These calculated values have been blurred a little, so none is exact

Calculations on the aluminum-boron pair (AlSi–BC) in 4H-carborundum (P6₃mc) with approximate HSE06 yield an association energy for Al_Si¹⁻ + B_C¹⁻ → (Al_Si-B_C)²⁻ (energy cost of separating the pair) of -1.01 eV.

With approximate HSE06, we obtain for the indium-zirconium pair (InHf–ZrHf) in monoclinic hafnium dioxide (P2₁/c) a (0/1-) thermodynamic transition level above the valence band edge of 0.15 eV.